ML estimates for materials that may not exist (not first-principles results):

Within ML-r2SCAN, Zr2Sc2Ti4AgGe (P4/mbm) is found to have a calculated density of 5.47 g/cm³. Within ML-r2SCAN with spin–orbit coupling, Ba3Sr2Zn33S38 (P-3) is found to have a conduction-band spin splitting Δc of 0.0 meV.